Neural-network predictions for real and hypothetical materials.

Sr₂SnPbN₂ (space group P4/nmm) by ML-r²SCAN -> estimated bandgap energy 0.00 eV
MgMoO₃ (space group Cc), Mg/Mo site exchange, charge: 0 by ML-r2SCAN+U -> energy required to interchange two atoms on nearby lattice sites 0.98 eV
CaAgAlF₆ (space group P3̄1c) by ML-r²SCAN -> ε_inf 2.16
Hf₂AlN (space group P6₃/mmc) by ML-r²SCAN -> intrinsic resistivity at 300 K 18.8 μΩ cm
ZrSiO₄ (space group I4₁/a), aluminum on the zirconium site (Al_Zr), in the growth regime where the defect forms most readily by ML-r2SCAN with HSE06 band edges (remark: further charges may be stable) -> E_form (EF at midgap) 1.97 eV
InP/Al₀.₅Ga₀.₅As₀.₄₃₇₅Sb₀.₅₆₂₅ heterostructure, (001) orientation, at the in-plane lattice constant of GaP by ML-HSE06 + SOC (remark: this method failed a lab check) -> CBM of Al₀.₅Ga₀.₅As₀.₄₃₇₅Sb₀.₅₆₂₅ relative to InP 0.15 eV
B₆As(101̄1) on a rhombohedral InSe(0001) substrate by ML-r2SCAN+rVV10 with HSE06 band edges -> VBM of B₆As relative to InSe -1.39 eV
Rb4W2OCl10 (space group I4/mmm) by ML-r2SCAN+U+rVV10 -> heat of formation -1.76 eV per atom
Re2GeBiPd4Pb (space group P2/m) by ML-r2SCAN, quasi-harmonic to first order -> mean linear thermal expansion coefficient at 300 K from r2SCAN 11.7 ×10⁻⁶ K⁻¹
Ta₀.₄₂Lu₀.₃₂Hf₀.₂₆O₂.₀₅ glass by ML-r2SCAN+rVV10 (remark: a learned potential made the glass) -> energy of formation ΔEf -3.45 eV per atom
La₂TaO₂Se₂ (space group P1̄), for T = 300 K by ML-r²SCAN -> isotopically pure κph 5.1 W m⁻¹ K⁻¹
zirconium hafnium oxynitride glass (Hf/(Zr+Hf) = 0.35, N/(N+O) = 0.5) by ML-r2SCAN+rVV10 (remark: a learned potential made the glass) -> modulus of elasticity in tension 155 GPa
non-crystalline Fe₀.₃₂Co₀.₂₉Ni₀.₂₆P₀.₁₃ by ML-r²SCAN (remark: a learned potential made the glass) -> density ρ 7.98 g/cm³
RbCl(110) on hexagonal ZnS(101̄0) [4H polytype] by ML-r2SCAN+rVV10 (remark: this method failed a lab check) -> work per unit area to separate the interface into two free surfaces 0.40 J m-2
Fm-3m Ag(110) on I4/mmm Ba2HfS4(001) by ML-r2SCAN+rVV10 with HSE06 band edges (remark: this method failed a lab check) -> n-type SBH -0.31 eV
Cu₂HgSiSe₃S (space group Cm), aluminum on the silicon site (Al_Si), in the growth regime where the defect forms most readily by ML-r2SCAN with HSE06 band edges (remark: further charges may be stable) -> E_form (EF at midgap) 0.55 eV